# Neural-network predictions for known or invented materials

With ML-r2SCAN with HSE06 band edges, we obtain for Co$_\text{Ge}$ in GeO$_2$ (germanium dioxide) in P3$_1$21, no. 152 (remark: further charges may be stable) a transition level above valence band (0/-1) of 3.08 eV.
Calculations on O vacancy in Sn3O4 in P42/mbc with ML-HSE06 (remark: further charges may be stable) yield a transition level above valence band (0/-1) of 2.09 eV.
With ML-r2SCAN with HSE06 band edges, we obtain for Al on C's site in Si8C8H3 in P21/c (remark: further charges may be stable) a transition level above valence band (0/-1) of 1.86 eV.
With ML-HSE06, we obtain for Ag on Pr's site in Pr2(HPO3)3·H2O in P21/c (remark: further charges may be stable; 4f levels left out) a transition level above valence band (0/-1) of 1.66 eV.
Calculations on V$_\text{Au}$ in BaLaAuSeS$_2$ in Cmcm, no. 63 with ML-HSE06 (remark: further charges may be stable) yield a transition level above valence band (0/-1) of 0.08 eV.
With ML-r2SCAN+rVV10 with HSE06 band edges, we obtain for N$_\text{Te}$ in InSiTe in R$\bar{3}$m, no. 166 (remark: further charges may be stable) a transition level above valence band (0/-1) of 0.02 eV.
With ML-DD-RSH-CAM, we obtain for Na on Zn's site in BaZnP2O7 in P-1 (remark: further charges may be stable) a transition level above valence band (0/-1) of 2.48 eV.
With ML-DD-RSH-CAM, we obtain for V$_\text{S}$ in TlAgZn$_{14}$S$_{16}$ (thallium silver zinc sulfide) in P3m1, no. 156 (remark: further charges may be stable) a transition level above valence band (0/-1) of 2.16 eV.